Properties predicted by machine learning for known or invented materials (not calculations)

Formula	Space group	System	Functional	Remark	Result
NbY/Al$_2$O$_3$ interface	-	-	ML-DFT-r2SCAN	a learned potential made the glass	unrelaxed work of separation 3.54 J/m²
La$_{0.9}$Lu$_{0.1}$O$_{0.91}$N$_{0.39}$ on an InP substrate	-	-	ML-r2SCAN with hybrid band edges	a learned potential made the glass; this method failed a lab check	electron barrier 1.41 eV
h-BN monolayer on a Bi(01$\bar{1}$2) electrode	-	-	ML-r2SCAN+rVV10 with HSE06 band edges	this method failed a lab check	electron barrier 2.90 eV
distrontium germanide (Sr$_2$Ge)	Pnma	La$_{\mathrm{Sr}}$	ML-r2SCAN with HSE06 band edges	further charges may be stable	transition level above valence band (+1/0) 0.77 eV
P4/mbm Mo3B2(201) on F-43m GaP(110), fit 2	-	-	ML-r2SCAN+rVV10 with HSE06 band edges	this method failed a lab check	electron barrier 0.97 eV
cubic TmMg(100)/cubic C(100) Schottky contact	-	-	ML-r2SCAN+rVV10 with HSE06 band edges	this method failed a lab check; 4f levels left out	electron barrier 4.21 eV
amorphous Ta61Mg21La10Ti8 oxide	-	-	ML-DFT-r2SCAN	a learned potential made the glass	formation energy -3.00 eV/atom
Ia-3 In2O3(110) on R-3 CaSnO3(01-12), fit 4	-	-	ML-r2SCAN+rVV10 with HSE06 band edges	-	valence offset (film less substrate) 0.34 eV